Machine-learning estimates, not calculations

ML-estimated HSE06 gives a nearest-neighbor pair of interstitial Mn and Se on the O site in monoclinic ZrO2 (remark: shallow levels aren't counted) a location of ε(+3/+2) above the valence band edge of 2.02 eV.
ML-estimated HSE06 predicts that a nearest-neighbor pair of Y at a C site and a C atom occupying a Si site in 3C-SiC (F-43m) (remark: shallow levels aren't counted) has an energy of the +2/+1 transition above the valence band top of 0.68 eV.
ML-predicted HSE06 predicts that Be substituting for Al in the first coordination shell of a single Li atom replacing Al in α-Al2O3 (remark: shallow levels aren't counted) has a ε(-2/-3) referenced to the valence band edge of 2.56 eV.
surrogate HSE06 gives the first-neighbour pair formed by the I-on-O substitution and a single Sn atom replacing Hf in HfO2 (Pca21) (remark: shallow levels aren't counted) a position of the +3/+1 level above the VBM of 0.95 eV.
ML-HSE06 gives Zn at a La site next to an extra, interstitial O atom in hexagonal La2O3 (remark: shallow levels aren't counted) a 0/-1 thermodynamic level (from VBM) of 1.15 eV.
ML-predicted HSE06 gives Ti on the Mg sublattice next to C at an interstitial site in rock-salt MgO (remark: shallow levels aren't counted) a transition level above valence band (+4/+3) of 1.38 eV.
ML-HSE06 predicts that the Br_O-O_i complex in HfZrO4 (Pc) (an ordered alloy) (remark: shallow levels aren't counted) has an energy of the +1/-1 transition above the valence band top of 2.06 eV.
surrogate HSE06 predicts that a complex of a single Ba atom replacing Si and a single C atom replacing Si at nearest-neighbour separation in α-quartz SiO2 (remark: shallow levels aren't counted) has a +1/0 level, VBM-referenced of 1.39 eV.